ML-r²SCAN gives Y$_3$Pt$_{12}$Pd [P4/mmm] a plasma frequency of 3.89 eV.
ML-r²SCAN predicts that Mo3Ag3N [Fd-3m] has a plasma frequency of 2.77 eV.
ML-r²SCAN gives Cu$_4$ZrMg$_3$ [P4/mmm] a plasma frequency of 5.04 eV.
ML-r2SCAN+rVV10 gives Pb$_4$Pd$_2$Zr$_4$BaSe$_{10}$ [R$\bar{3}$m] a plasma frequency of 1.75 eV.
ML-r²SCAN predicts that PbV4Se8 [C2/m] has a plasma frequency of 0.89 eV.
ML-r²SCAN gives Ce2Ru2Sn [Cmmm] a plasma frequency of 2.91 eV.
ML-r²SCAN predicts that Ni$_2$Mg$_7$Sr [Amm2] has a plasma frequency of 4.36 eV.
ML-r²SCAN gives Fe$_3$Sr$_2$Zr [P4/mmm] a plasma frequency of 2.79 eV.
ML-r²SCAN predicts that SnZn$_2$Sc$_2$ [P4/mbm] has a plasma frequency of 3.05 eV.
ML-r2SCAN+D4, from the Fermi surface predicts that La$_4$SeS$_2$ [R$\bar{3}$m] has a mean plasma frequency of 2.24 eV.
ML-r2SCAN, from the Fermi surface gives Al$_2$MoV$_5$ [P4$_2$/mnm] a mean plasma frequency of 2.27 eV.
ML-r²SCAN predicts that Pt$_3$PdNi$_7$Al$_2$Y$_6$ [P$\bar{3}$m1] has a plasma frequency of 2.98 eV.